Throughout this document, values are a machine-learned model's estimates of what the named functional would produce, not calculations or measurements. Some random noise has been added.

For the Au-Mn pair (Auᵢ–Mn_Ge) in diamond-cubic germanium (Fd3̄m), the ML-HSE06 association energy (isolated defects minus complex) for neutral pair from neutral constituents is about 1.6 eV.
In the ML-HSE06 description of the complex formed when the gold interstitial joins a monovacancy with four C substituted in its first shell in diamond cubic Si (Fd-3m), the trapping energy (energy released when the neutral cluster binds one more neutral interstitial) is 3.9 eV.
For the vacancy–Co complex (V<sub>Ge</sub>–Co<sub>Si</sub>) in zinc-blende Si<sub>0.5</sub>Ge<sub>0.5</sub> (an ordered alloy), the ML-HSE06 pair binding energy (neutral pair from neutral constituents, isolated defects minus complex) is about 2.0 eV.
For a vacant site bordered by two Sb and two Ge in substitutional positions in diamond cubic Si (Fd-3m), ML-HSE06 gives the total binding energy (energy released on assembling the neutral cluster from isolated neutral defects) as 4.23 eV.
